Surrogate-model predictions

## monoclinic ZrO2 [P21/c], Y_Zr substitution paired with an extra, interstitial Zr atom
surrogate HSE06 results
remark: shallow levels aren't counted
CBM-referenced depth of ε(+3/+2): 1.82 eV

## quartz (SiO2) [P3221], Ag on Si's site next to interstitial F
ML-estimated HSE06 results
remark: shallow levels aren't counted
energy of the 0/-1 transition below the conduction band bottom: 5.89 eV

## HfZrO4 [Pc], La on Zr's site next to interstitial Mn, an ordered alloy
ML-HSE06 results
remark: shallow levels aren't counted
transition level below conduction band (-1/-2): 0.92 eV

## rutile GeO2 [P42/mnm], complex formed by a W-on-Ge substitution and a vanadium interstitial defect
surrogate HSE results
remark: shallow levels aren't counted
transition level below conduction band (+5/+4): 2.38 eV